Estimated by a model fitted to DFT

Task: estimate the ML-r2SCAN+rVV10 result for Co2AlSi2(0001) on top of NiAl(111).
Answer: work of separation 4.6 J/m2

Task: estimate the ML-r2SCAN+rVV10 result for Co2FeSi(110) on top of CuAlS2(101) (remark: this method failed a lab check: work of separation).
Answer: work of separation 1.7 J/m2

Task: estimate the ML-r2SCAN+rVV10 result for PtSe2(0001) on top of Ba3P4(010) (remark: this method failed a lab check: work of separation).
Answer: work of separation 0.6 J/m2

Q: What does ML-r2SCAN+rVV10 give for Fm-3m SrTe(100) on F-43m YNiBi(100)?
A: The work of separation is 1.3 J/m2.